Rough figures, taken from calculations and perturbed at random

Mg on C's site next to a vacancy of C in C in Fd-3m was studied in approximate HSE06 hybrid DFT, where its binding energy (positive if they attract) (Mg_C(-1) + v_C(-1) → Mg_C–v_C(-2)) equals 8.04 eV.
Within approximate HSE06 hybrid DFT, the Na-vacancy pair (Na_Sn–V_O) in alpha-SnO is found to have a binding energy (positive if they attract) (between neutral defects) of 0.24 eV.
The B-vacancy pair (B_Ge–V_Ge) in zinc blende Si0.5Ge0.5 in F-43m (ordered alloy) was studied in approximate HSE06 hybrid DFT (remark: B_Ge–v_Ge(+1) can rearrange into a lower defect; B_Ge–v_Ge(0) can rearrange into a lower defect; at or just beyond a band edge in HSE06), where its transition level below conduction band (+1/0) equals 1.51 eV.
The Zn-vacancy pair (Zn_In–V_In) in bixbyite In2O3 in Ia-3 was studied in approximate HSE06 hybrid DFT, where its binding energy (positive if they attract) (Zn_In(-1) + v_In(0) → Zn_In–v_In(-1)) equals 0.87 eV.
The Li-Mg pair (Li_Al–Mg_Al) in AlN was studied in approximate HSE06 hybrid DFT, where its transition level above valence band (-1/-2) equals 2.25 eV.
Within approximate HSE06 hybrid DFT, the vacancy-H pair (V_Si–H_i) in 4H-SiC (remark: v_Si–H_i can rearrange into a lower defect) is found to have a transition level below conduction band (-2/-3) of 0.74 eV.
Within approximate HSE06 hybrid DFT, the B-Hf pair (B_Si–Hf_Si) in quartz (SiO2) in P3221 is found to have a binding energy (positive if they attract) (B_Si(0) + Hf_Si(0) → B_Si–Hf_Si(0)) of 0.41 eV.
Within approximate HSE06 hybrid DFT, N on S's site next to a vacancy of Mo in 2H-MoS2 in P63/mmc (remark: N_S–v_Mo(-1) can rearrange into a lower defect; the host may rearrange around N_S–v_Mo(-2); N_S–v_Mo can rearrange into a lower defect) is found to have a transition level above valence band (-1/-2) of 1.14 eV.
Si on Hf's site next to interstitial N in monoclinic HfO2 in P21/c was studied in approximate HSE06 hybrid DFT, where its transition level above valence band (+1/-1) equals 3.11 eV.
Within approximate HSE06 hybrid DFT, the Hf-Si pair (Hf_Ge–Si_Ge) in α-quartz GeO2 in P3121 is found to have a transition level above valence band (+1/0) of 0.18 eV.
Within approximate HSE06 hybrid DFT, Al on Ga's site next to a vacancy of N in wurtzite GaN in P63mc is found to have a binding energy (positive if they attract) (Al_Ga(0) + v_N(0) → Al_Ga–v_N(0)) of 0.12 eV.
Within approximate HSE06 hybrid DFT, Pd migration by the interstitial mechanism in InGaAs2 in P-4m2 (ordered zinc-blende, charge 0) is found to have a migration barrier (within the (0 0 1) plane) of 0.38 eV.
Within approximate HSE06 hybrid DFT, the In–vacancy pair moving on the Zn sublattice in ZnTe (q=-1) is found to have a migration barrier (in all three dimensions) of 1.72 eV.
Within approximate HSE06 hybrid DFT, the S-S pair (S_Ge–S_Ge) in Ge is found to have a binding energy (positive if they attract) (S_Ge(+1) + S_Ge(+1) → S_Ge–S_Ge(+2)) of 2.11 eV.
Within approximate HSE06 hybrid DFT, Si on B's site next to a vacancy of B in h-BN in P63/mmc (remark: Si_B–v_B(-3) may not be converged) is found to have a transition level above valence band (-2/-3) of 6.04 eV.
Within approximate HSE06 hybrid DFT, Al on Zn's site next to Cu on Zn's site in wurtzite ZnO in P63mc is found to have a transition level above valence band (+1/0) of 2.37 eV.
The Ta–vacancy pair moving on the Ti sublattice in TiO2 in P42/mnm (rutile, q=-3) was studied in approximate r2SCAN meta-GGA, where its migration barrier (along [0 0 1]) equals 1.7 eV.
Cl on O's site next to Ge on Al's site in α-Al2O3 in R-3c was studied in approximate HSE06 hybrid DFT, where its transition level above valence band (-1/-2) equals 8.2 eV.
Mn interstitial migration in GaAs (q=+2, unpaired electrons: 5) was studied in approximate HSE06 hybrid DFT, where its migration barrier (in all three dimensions) equals 0.71 eV.
Within approximate HSE06 hybrid DFT, a vacancy of O next to a vacancy of Si in HfSiO4 in I41/amd (remark: the host may rearrange around v_O–v_Si(-4); v_O–v_Si(-4) may not be converged; v_O–v_Si can rearrange into a lower defect; v_Si(-4) may not be converged; v_Si can rearrange into a lower defect) is found to have a binding energy (positive if they attract) (v_O(0) + v_Si(-4) → v_O–v_Si(-4)) of -0.57 eV.
The Ga-In pair (Ga_Si–In_Si) in Si was studied in approximate HSE06 hybrid DFT, where its transition level above valence band (-1/-2) equals 0.88 eV.
The Hf-O pair (Hf_Zr–O_i) in baddeleyite (ZrO2) was studied in approximate HSE06 hybrid DFT, where its binding energy (positive if they attract) (between neutral defects) equals -0.07 eV.
Ar interstitial migration in InGaZnO4 in P2/m (ordered crystalline, q=0) was studied in approximate r2SCAN meta-GGA, where its migration barrier (along [0 1 0]) equals 0.8 eV.
The Be-Si pair (Be_B–Si_B) in cubic BAs in F-43m was studied in approximate HSE06 hybrid DFT, where its binding energy (positive if they attract) (between neutral defects) equals 2.16 eV.
Within approximate HSE06 hybrid DFT, the vacancy-vacancy pair (V_S–V_Zn) in zinc blende ZnS in F-43m (remark: the host may rearrange around v_S–v_Zn(+2)) is found to have a binding energy (positive if they attract) (v_S(+2) + v_Zn(0) → v_S–v_Zn(+2)) of 1.37 eV.
Br migration by the interstitial mechanism in MgO in Fm-3m (rock-salt, charge -1) was studied in approximate HSE06 hybrid DFT, where its migration barrier (in all three dimensions) equals 1.84 eV.
Si on Hf's site next to a vacancy of Zr in HfZrO4 in Pc (an ordered alloy) was studied in approximate HSE06 hybrid DFT (remark: Si_Hf–v_Zr(0) can rearrange into a lower defect; the host may rearrange around Si_Hf–v_Zr(0); the host may rearrange around Si_Hf–v_Zr(-1); Si_Hf–v_Zr can rearrange into a lower defect), where its transition level above valence band (0/-1) equals 0.88 eV.
Within approximate HSE06 hybrid DFT, the F-Si pair (F_O–Si_Al) in rhombohedral perovskite LaAlO3 is found to have a binding energy (positive if they attract) (between neutral defects) of 0.2 eV.
Within approximate HSE06 hybrid DFT, the Na-P pair (Na_Cd–P_Te) in CdTe is found to have a binding energy (positive if they attract) (Na_Cd(-1) + P_Te(-1) → Na_Cd–P_Te(-2)) of -0.66 eV.
The Se–vacancy pair moving on the P sublattice in GaP (q=+2) was studied in approximate r2SCAN meta-GGA (remark: The guest and the vacancy have formal charges of one sign, so they may repel, and be kept together only by the definition; The lowest form's or the saddle's largest moves, in the smaller cell and then in HSE06, add up to over 0.8 Å, so HSE06's value is less sure), where its migration barrier (in all three dimensions) equals 3.17 eV.
The Be-N pair (Be_Ga–N_O) in β-Ga2O3 in C2/m was studied in approximate HSE06 hybrid DFT, where its transition level above valence band (-1/-2) equals 3.7 eV.
Within approximate r2SCAN meta-GGA, the N–vacancy pair moving on the O sublattice in Y2O3 in Ia-3 (bixbyite, q=+1) is found to have a migration barrier (in all three dimensions) of 1.43 eV.